Estimates, from a fitted model

For each compound: ML-estimated energy of formation [eV atom⁻¹]; ML-estimated polycrystalline bulk modulus [GPa]
Rb2SiBr6: -1.47 13
Ta5In3: -0.05 150
SrY2F8 (strontium yttrium fluoride): -4.41 90
Cs6EuTe3I18Br2: -1.03 12
KSbO2: -1.68 28
monoclinic Te3Pb [P21/m, No. 11]: -0.19 30
Cs2HoTlH8 (cesium holmium thallium hydride): -0.30 17
CoRu3: 0.04 280
Ni-Pd compound Ni4Pd: -0.03 180
K5AsO5: -1.82 35
K3Rb6Mn2F17 (potassium rubidium manganese fluoride): -2.95 33
Ag3SbSe3: -0.18 26
NaHo6TcO13: -3.31 140
PtSi2 (platinum silicide): -0.44 170
Si0.9Sb0.1: 0.00 80
ScWN3 (scandium tungsten nitride): -1.01 140
GeAl2: -0.06 71
tetragonal Te9Pd [P4/mmm, No. 123]: -0.06 32
SnMo3O8 (tin molybdenum oxide): -1.99 200
AgB8P2F19: -2.57 11
BiCl6Cs2: -1.62 11
TbN2 (terbium nitride): -1.11 160
orthorhombic Ga-Li compound Ga3Li5 [Pbam, No. 55]: -0.27 38
Zr-Rh compound Zr5Rh3: -0.67 130